the tetragonal SnO2 (110)/trigonal Pr2O2S (0001) interface was studied in ML-r2SCAN+rVV10 with HSE06 band edges (remark: 4f levels left out), where its Ev(SnO2) - Ev(Pr2O2S) equals -1.85 eV.

Br2 C1 Lu2 [P21212, No. 18] was studied in ML-HSE06, where its estimated Eg equals 1.56 eV.

Within ML-r2SCAN+rVV10, a (211) slab of Pt3 S2 [I213, No. 199] is found to have a work function of 5.48 eV.

Fluorine substituting for sulfur in Al2 Bi1 S4 [P4/nnc, No. 126] was studied in ML-r2SCAN with HSE06 band edges (remark: further charges may be stable), where its (+1/0) CTL above the VBM equals 2.33 eV.

Within ML-GW (G0W0@r2SCAN), F5 Rh1 Sr1 [C2/c, No. 15] is found to have an estimated Eg of 3.78 eV.

Hf1 O8 Po3 [Ia-3, No. 206] was studied in ML-HSEsol, where its total (electronic + ionic) dielectric constant equals 41.1.

Within ML-r²SCAN, BeCu on BeTe(001) is found to have a specific interface energy γi of 1.48 J/m².

Carbon substituting for oxygen in O8 Rh1 Sr4 Ta1 [Cmmm, No. 65] was studied in ML-DD-RSH-CAM (remark: further charges may be stable), where its (+1/0) CTL above the VBM equals 1.78 eV.